cubic GdKRb₂Cl₆ (space group Fm3̄m)
functional: ML-r2SCAN+rVV10
E(next same-spin CB) − E(lowest CB): 0.02 eV

monoclinic CrNb₃₁Ge₁₅N (space group Cm)
functional: ML-DFT-PBEsol
Young's modulus E: 256 GPa

cubic NbAg₃Se₄ (space group P4̄3m)
functional: ML-r2SCAN+rVV10 and r2SCAN
largest shear piezoelectric modulus d: 10.8 pC/N

rhombohedral Au₁₇Ag₁₀In₂Zn₉ (space group R3̄m)
functional: ML-DFT-r2SCAN
C33: 173 GPa

orthorhombic Hg₃U₂LiO₈ (space group Pbca)
functional: ML-r2SCAN + spin-orbit coupling
conduction-band spin-splitting coefficient α: 0.0000 eV Å

trigonal Ag₆Sc₁₆Sb₃Se₅S₄ (space group P3̄m1)
functional: ML-r2SCAN+rVV10
absorptance averaged over the solar spectrum in the opaque limit: 51.2 %

cubic Sn₆LaCa (space group Fm3̄m)
functional: ML-DFT-r2SCAN
volume per atom: 27.7 Å³/atom

tetragonal Sn₄AgCu₃Ba₂ (space group P4̄m2)
functional: ML-DFT-r2SCAN
E_coh: 3.51 eV/atom